| crystal | theory | γ$_{int}$ [J m⁻²] |
|---|---|---|
| PdSn$_{3}$/Ge(111) | ML-r2SCAN | 0.50 |
| TaB$_{2}$/AlGaAs$_{2}$(001) | ML-r2SCAN | 1.32 |
| V$_{3}$Pt/Si(001), with Ga segregation | ML-r2SCAN | 0.79 |
| TaPd$_{2}$/Ge(001) | ML-r2SCAN | 0.46 |
| NbRh$_{3}$/Ge(001) | ML-r2SCAN | 0.38 |
| Nb6C5 on 3C-SiC(001) | ML-r2SCAN | 2.35 |
| Hf on CdS(0001) | ML-r2SCAN | -1.34 |
| CuGa$_{2}$/CdZnTe$_{2}$(001) | ML-r2SCAN | 0.58 |
| TiPt8 on 3C-SiC(110) | ML-r2SCAN | 0.67 |
| ErAu on InAs(110) | ML-r2SCAN | -0.39 |
| Zr$_{5}$Si$_{3}$/GaP(110) | ML-r2SCAN | 0.16 |
| ErGa$_{3}$/SiGe(001) | ML-r2SCAN | 0.54 |
| AuPb$_{2}$/Ge(110) | ML-r2SCAN | 0.64 |
| PtBi/AlAs(001) | ML-r2SCAN | 0.53 |
| VPt$_{3}$/ZnS(001) | ML-r2SCAN | 1.33 |
| CaSi2 on AlN(0001) | ML-r2SCAN | 1.39 |